Estimates for ideal, clean interfaces

Formula & Theory & Remark & Ideal work of separation (W$_{sep}$) [J m-2] \\
\hline
hexagonal LiPd (10-10) deposited on hexagonal Ru (10-10) & ML-predicted r2SCAN+rVV10 & - & 4.24 \\
monoclinic As$_{2}$Se$_{3}$ (010) deposited on cubic Xe (110) & ML-predicted r2SCAN+rVV10 & - & 0.16 \\
R-3m Bi2Te3(0001) on Pm-3m SrMnO3(100) & ML-predicted r2SCAN+rVV10 & - & 0.64 \\
tetragonal TaMoN (001) deposited on tetragonal AgLaOS (001) & ML-predicted r2SCAN+rVV10 & this method failed a lab check: work of separation & 1.16 \\